Estimated by a model fitted to DFT

At the surrogate DFT-HSE06 level, B on C's site next to F on Si's site in 3C-SiC [F-43m] shows a binding energy for B$_{C}^{0}$ + F$_{Si}^{+1}$ → (B$_{C}$–F$_{Si}$)$^{+1}$ (energy released on pairing) of 2.93 eV.
According to ML-predicted DFT-HSE06, the phosphorus-potassium pair (P$_{O}$–K$_{i}$) in monoclinic hafnia has a binding energy for P$_{O}^{-1}$ + K$_{i}^{+1}$ → (P$_{O}$–K$_{i}$)$^{0}$ (energy released on pairing) of 0.51 eV.
At the surrogate DFT-HSE06 level, the bromine-hafnium pair (Br$_{O}$–Hf$_{Al}$) in α-aluminum oxide [R$\bar{3}$c, no. 167] shows a binding energy for Br$_{O}^{+1}$ + Hf$_{Al}^{0}$ → (Br$_{O}$–Hf$_{Al}$)$^{+1}$ (energy released on pairing) of 0.36 eV.
According to ML-predicted DFT-HSE06, As on N's site next to interstitial H in wurtzite AlN [P63mc] has a binding energy for neutral pair from neutral constituents (energy released on pairing) of 0.44 eV.
According to surrogate DFT-HSE06, Se on O's site next to interstitial F in monoclinic ZrO2 [P21/c] has a binding energy for neutral pair from neutral constituents (energy released on pairing) of 1.18 eV.
According to ML-predicted DFT-HSE06, Sb on Ga's site next to interstitial H in wurtzite GaN [P63mc] has a binding energy for neutral pair from neutral constituents (energy released on pairing) of 2.29 eV.
According to estimated DFT-HSE06, interstitial O next to interstitial vanadium (V, which isn't a vacancy) in diamond cubic Si [Fd-3m] has a binding energy for O$_{i}^{0}$ + vanadium$_{i}^{+1}$ → (O$_{i}$–vanadium$_{i}$)$^{+1}$ (energy released on pairing) of 0.79 eV.
At the estimated DFT-HSE06 level, Ti on B's site next to a vacancy of N in BN [F-43m] shows a binding energy for Ti$_{B}^{0}$ + V$_{N}^{-1}$ → (Ti$_{B}$–V$_{N}$)$^{-1}$ (energy released on pairing) of 5.08 eV.